C18Cs20N2O14S2 [P-1]
functional: ML-r²SCAN+SOC
conduction spin splitting: 0.0 meV

BiNbO4 [No. 65]
functional: ML-r²SCAN+SOC
conduction spin splitting coefficient α: 0.0000 eV Å

MoSnN [No. 29]
functional: ML-r2SCAN meta-GGA
vibrational free energy (1000 K): -294 meV/atom

MgCoTi4O8 [No. 12], at T = 300 K
functional: ML-r²SCAN+U
four phonon percent of heat carrying phonons scattering: 3.62

Sr2AgZn4Ca3 [No. 115]
functional: ML-r2SCAN meta-GGA
daylight through a 10 nm film: 48.1 %

Ba3CaHf4O12 [Pm]
functional: ML-HSE06 hybrid DFT
density: 7.96 g/cm³

SrMgSi10 [Pca21]
functional: ML-r2SCAN meta-GGA
interband ε2 (3 eV): 19.8

Ca2TeCu4Ge3 [P-4m2]
functional: ML-r2SCAN meta-GGA
remark: probably metallic, and in good metals electrons carry most of the heat
minimum lattice thermal conductivity: 0.703 W/(m K)